Surrogate-model predictions

the CuSe2(001)/Bi(0001) interface was studied in ML-predicted r2SCAN+rVV10, where its work of separation (WoS) equals 0.48 J/m^2.

the NdZn(111)/InSb(110) interface was studied in ML-predicted r2SCAN+rVV10 (remark: this method failed a lab check: work of separation), where its work of separation (WoS) equals 1.83 J/m^2.

the Mo3Ga(100)/AuI(001) interface was studied in ML-predicted r2SCAN+rVV10 (remark: this method failed a lab check: work of separation), where its work of separation (WoS) equals 1.72 J/m^2.

Within ML-predicted r2SCAN+rVV10, the Au(100)/Pt(111) interface is found to have a work of separation (WoS) of 3.09 J/m^2.

Within ML-predicted r2SCAN+rVV10, Ia-3 In2O3(110) on Pnma YAlO3(001) is found to have a work of separation (WoS) of 2.17 J/m^2.

P63/mmc AuSn(10-11) on P42/mnm CoGa3(100) was studied in ML-predicted r2SCAN+rVV10, where its work of separation (WoS) equals 1.8 J/m^2.

Within ML-predicted r2SCAN+rVV10, the hexagonal C(0001)/Sr3GaN3(0001) interface (remark: this method failed a lab check: work of separation) is found to have a work of separation (WoS) of 0.48 J/m^2.

Within ML-predicted r2SCAN+rVV10, the PtTe2(0001)/Nb2Se3(10-1) interface is found to have a work of separation (WoS) of 0.39 J/m^2.

the monoclinic HfZrO4(001) [ferroelectric hafnia (100)]/CdAs2O6(10-12) interface was studied in ML-predicted r2SCAN+rVV10, where its work of separation (WoS) equals 1.55 J/m^2.

the ZrAl3(001)/Ru(10-11) interface was studied in ML-predicted r2SCAN+rVV10, where its work of separation (WoS) equals 4.98 J/m^2.

Rh(111) deposited on NiSi2(110) (fluorite structure) was studied in ML-predicted r2SCAN+rVV10 (remark: this method has passed no lab check, and failed one on pairs that react), where its interfacial cleavage energy equals 4.55 J/m^2.

Within ML-predicted r2SCAN+rVV10, the CsHgF3(100)/FeSi(100) interface is found to have a work of separation (WoS) of 1.93 J/m^2.

Within ML-predicted r2SCAN+rVV10, the MoSi2(110)/BaTe2(101) interface (remark: this method failed a lab check: work of separation) is found to have a work of separation (WoS) of 1.29 J/m^2.

the ErMg(110)/Cu3Ge(100) interface was studied in ML-predicted r2SCAN+rVV10, where its work of separation (WoS) equals 2.66 J/m^2.

Within ML-predicted r2SCAN+rVV10, the TaRu(101)/Si2CN4(100) interface (remark: this method failed a lab check: work of separation) is found to have a work of separation (WoS) of 2.59 J/m^2.

the Ti3Al(0001)/Nb3Si(110) interface was studied in ML-predicted r2SCAN+rVV10, where its work of separation (WoS) equals 4.35 J/m^2.